Values estimated by a neural network for possibly hypothetical materials (not simulated directly)

compound  space group  theory  E_form [eV per atom]
Tl2CdCoF6  R-3m, no. 166  ML-r²SCAN+U  -2.23
Fe2Te3S  Pm, no. 6  ML-r²SCAN  -0.12
ZnGaSiAs3  Imm2, no. 44  ML-r²SCANh  -0.32
TaCrSi3Mo3  P4/mmm, no. 123  ML-r²SCAN  -0.34